The following values are all machine-learning estimates of the named functional's results, rather than calculations or measurements. Some random noise has been added.

For Cl_P-Ta_In in ZB InP, ML-predicted hybrid DFT (HSE06) gives the binding energy of the complex (> 0 is attractive) for neutral defects as about -0.14 eV.
For a defect pair of a Ru interstitial and vanadium replacing Si in zinc-blende SiGe (an ordered alloy), the binding energy E_b for neutral defects (energy cost of separating the pair) at the ML-predicted hybrid DFT (HSE06) level of theory is about 1.5 eV.
Here the binding energy Eb (neutral defects, isolated defects minus complex) for the Se_Si–Ta_i pair in diamond cubic Si (Fd-3m) is given by ML-predicted hybrid DFT (HSE06) as about 1.1 eV.
Estimated work of separation (relaxed separated slabs minus the joined interface, per unit area, with the impurity on its preferred side) for Ag(001) on Pd2Si(11-21) with F at 8.5 atoms per nm² between them (remark: not checked against measurements) (ML-predicted DFT (r2SCAN)): 0.6 J/m2.
Using ML-predicted hybrid DFT (HSE06), we find that the pair binding energy (neutral defects, energy released on pairing) for the complex formed by sulfur at an interstitial site and manganese at an interstitial site in zinc-blende SiGe (long-range-ordered alloy) is 0.99 eV.
